Machine-learning estimates, not calculations

[surrogate r2SCAN+rVV10] Pm-3m ErMg(111) on P4/mmm MnIr(101): work of separation W_sep = 3.3 J m⁻²
[surrogate r2SCAN+rVV10] B2 TmTl(100) with a pyrochlore Bi₂Ru₂O₇(100) overlayer: work of separation W_sep = 4.7 J m⁻²
[surrogate r2SCAN+rVV10] orthorhombic CuSe₂(010) with a tetragonal Ta₅Ge₃(110) overlayer: work of separation W_sep = 3.3 J m⁻²
[surrogate r2SCAN+rVV10] stannite-type Cu₂CdSnTe₄(001) with an orthorhombic PtGeSe(010) overlayer: work of separation W_sep = 0.8 J m⁻²
[surrogate r2SCAN+rVV10] 3C-Ag(100) with an orthorhombic PtGe₂(101) overlayer: work of separation W_sep = 2 J m⁻²
[surrogate r2SCAN+rVV10] Pm-3m ScPd3(100) on P43212 ZnP2(001) (remark: this method failed a lab check: work of separation): work of separation W_sep = 1.9 J m⁻²
[surrogate r2SCAN+rVV10] monoclinic TaSb₂(001) with a hexagonal Ru(101̄0) overlayer: work of separation W_sep = 4.5 J m⁻²
[surrogate r2SCAN+rVV10] monoclinic YNbO₄(221̄) with a trigonal Sb₂Te(0001) overlayer (remark: this method failed a lab check: work of separation): work of separation W_sep = 0.4 J m⁻²
[surrogate r2SCAN+rVV10] monoclinic Pt₆Si₅(001) with a cubic HoTl(110) overlayer: work of separation W_sep = 3 J m⁻²
[surrogate r2SCAN+rVV10] hexagonal ScTe(101̄0) with a trigonal ZrTe₂(0001) overlayer: work of separation W_sep = 0.3 J m⁻²
[surrogate r2SCAN+rVV10] rhombohedral NaTmS₂(101̄4) with a B3 BeTe(110) overlayer: work of separation W_sep = 0.4 J m⁻²
[surrogate r2SCAN+rVV10] P4/mmm Ba2Nb5O9(001) on Ima2 Sr2In2O5(100) (remark: this method failed a lab check: work of separation): work of separation W_sep = 2.3 J m⁻²
[surrogate r2SCAN+rVV10] B2 ThTe(110) with a cubic SrTl(111) overlayer: work of separation W_sep = 1.2 J m⁻²
[surrogate r2SCAN+rVV10] rhombohedral AlF₃(0001) with a cubic ScAl₃(111) overlayer (remark: this method failed a lab check: work of separation): work of separation W_sep = 0.6 J m⁻²
[surrogate r2SCAN+rVV10] cubic Co₂MnGa(110) with a cubic LaMg(110) overlayer: work of separation W_sep = 2.9 J m⁻²
[surrogate r2SCAN+rVV10] orthorhombic AlInN₂(100) [wurtzite (11-20)] with a tetragonal YSi₂(001) overlayer (remark: this method failed a lab check: work of separation): work of separation W_sep = 2.4 J m⁻²
[surrogate r2SCAN+rVV10] Cmcm YSi(111) on P-3m1 ThCu2P2(0001) (remark: this method failed a lab check: work of separation): work of separation W_sep = 1.7 J m⁻²
[surrogate r2SCAN+rVV10] Pnma Li3PO4(110) on R-3c CaCO3(10-11): work of separation W_sep = 0.9 J m⁻²
[surrogate r2SCAN+rVV10] Fm-3m Co2MnSn(100) on Im-3m W(110): work of separation W_sep = 5.3 J m⁻²
[surrogate r2SCAN+rVV10] monoclinic ZrSe₃(001) with a cubic TiRu(111) overlayer (remark: this method failed a lab check: work of separation): work of separation W_sep = 2.3 J m⁻²
[surrogate r2SCAN+rVV10] cubic LaH₂(111) with a hexagonal Nb₅N₆(0001) overlayer: work of separation W_sep = 1.4 J m⁻²
[surrogate r2SCAN+rVV10] rhombohedral Zr₃O(0001) with an orthorhombic Ni₃B(010) overlayer: work of separation W_sep = 5.2 J m⁻²
[surrogate r2SCAN+rVV10] orthorhombic SrCO₃(101) with a face-centered cubic Pt(111) overlayer (remark: this method failed a lab check: work of separation): work of separation W_sep = 0.7 J m⁻²
[surrogate r2SCAN+rVV10] orthorhombic As₂O₅(110) with a corundum-type Cr₂O₃(0001) overlayer: work of separation W_sep = 1.3 J m⁻²